Within ML-DD-RSH-CAM, a vacancy on the sulfur sublattice in HgCs<sub>2</sub>S<sub>2</sub> [I4/mmm, No. 139] (remark: further charges may be stable) is found to have a transition level above valence band (0/-1) of 4.19 eV.